In place of calculations or measurements, all entries below give a machine-learned model's estimate of what the named method would yield. Some random noise has been added.

According to estimated hybrid DFT (HSE06), the binding energy (positive if they attract) (between neutral defects) for a Sc–Cr defect pair (Sc$_{i}$–Cr$_{i}$) in monoclinic HfO$_2$ equals about 0.2 eV.
Applied to a Scᵢ-Crᵢ pair in bixbyite indium oxide, estimated hybrid DFT (HSE06) gives the complex binding energy (neutral pair from neutral constituents, isolated defects minus complex) as 0.31 eV.
The binding energy for neutral defects (positive = bound) that estimated hybrid DFT (HSE06) assigns to the Ni(In)–Zn(i) center in cubic indium sesquioxide is 1.63 eV.
Density functional theory with estimated hybrid DFT (HSE06) puts the E_bind (isolated defects minus complex) for neutral defects for a substitutional As dopant paired with a substitutional La dopant in diamond-cubic Ge at 1.8 eV.
What does estimated DFT (r2SCAN) give for the best-site segregation energy of In on a host lattice site located at the SiGe(100)/Lu boundary (remark: an idealized interface)? about -0.01 eV.
Using estimated hybrid DFT (HSE06), we find that the binding energy (positive if they attract) (between neutral defects) for the chromium-fluorine pair (Cr_i–F_As) in cubic BAs is 1.9 eV.
The bulk-to-interface segregation energy for N substituting for Ge where TiIr (relaxed from COD 1523519) meets Ge(100) (remark: an idealized interface), according to estimated DFT (r2SCAN), is -0.88 eV.
Based on estimated DFT (r2SCAN), the separation energy per unit area (after relaxation, impurity kept on the side that minimizes the energy) for the Ni(001)/HfO2(001) (baddeleyite type) boundary decorated with Al at an areal density of 11.4 nm^-2 (remark: not checked against measurements) is estimated at 1.5 J/m2.
The short answer is that the estimated hybrid DFT (HSE06) binding energy (cost of moving the two defects far apart, all species neutral) for an adsorbed N atom immediately neighbouring a single Li adatom in 1L-WS2 is about 1.36 eV.
Evaluating the best-site segregation energy (interface minus semiconductor interior) for interstitial Ta at the plane of contact between Ni3Ge and Ge(111) (remark: an idealized interface) with estimated DFT (r2SCAN) gives -3.4 eV.
For reference, the estimated hybrid DFT (HSE06) complex binding energy for neutral pair from neutral constituents (isolated defects minus complex) for a silicon vacancy defect adjacent to a nitrogen interstitial (Vac_Si–N_i) in zircon-type ZrSiO4 is 8.2 eV.
The relaxed work of adhesion that estimated r2SCAN+rVV10 assigns to a film of Ag(111) on fluorite-structured NiSi2(111) with Si at a coverage of 0.14 ML at the interface (remark: this method has passed no lab check, and failed one on pairs that react) is 1.6 J/m2.
With the estimated hybrid DFT (HSE06) functional, the association energy (neutral pair from neutral constituents, energy cost of separating the pair) for an antimony–rhenium defect pair (Sb_Si–Re_Si) in Si (elemental silicon) works out to about 1.58 eV.
Next is B-terminated aluminium diboride-structured NbB2(0001) coated with Rh(001), with 5.2 atoms/nm² of Cl at the boundary (remark: not checked against measurements), where estimated DFT (r2SCAN) puts the relaxed work of separation at 1.0 J/m2.
At the estimated hybrid DFT (HSE06) level, the E_bind (neutral pair from neutral constituents, energy cost of separating the pair) for a pair made of the chlorine interstitial and the boron interstitial in CuAu-type In0.5Ga0.5As (ordered alloy structure) is about 1.6 eV.
Modelling anti-anatase-structured Mo2N(001) covered first with a sheet density of 9.7e14 F atoms per cm² and then with CuPd(110) (remark: this method has passed no lab check, and failed one on pairs that react) with estimated r2SCAN+rVV10, one finds that the interfacial work of separation is about 1.0 J/m2.
